TiSbO$_{3}$ (ML-estimated low-frequency dielectric constant: 43.7)